# Machine-learning estimates for real and hypothetical materials (not simulated directly)

When Zr0.8Zn0.1Te0.07Nb0.03O1.915 glass is calculated with ML-r2SCAN+rVV10 (remark: a learned potential made the glass), the E-modulus is 125 GPa.